Machine-learning estimates, not calculations

formula  method  remark  result
Bi$_2$Te$_2$S (0001) (R-3m) grown on LaOF (101) (P4/nmm)  ML-estimated r²SCAN+rVV10  -  separation work 0.34 J/m^2
Ca$_4$Sb$_2$O (001) (I4/mmm) grown on BiGaO$_3$ (001) (Pcca)  ML-estimated r²SCAN+rVV10  -  separation work 0.7 J/m^2
Sc (0001) coating on CaSnO$_3$ (001) (orthorhombic perovskite structure)  ML-estimated r²SCAN+rVV10  this method failed a lab check: a work of adhesion's change between two substrates  ideal work of separation (W$_{sep}$) 5.09 J/m^2
Be (0001) (P6$_3$/mmc) grown on AlPO$_4$ (0001) (P3$_1$21)  ML-estimated r²SCAN+rVV10  this method failed a lab check: work of separation  separation work 0.88 J/m^2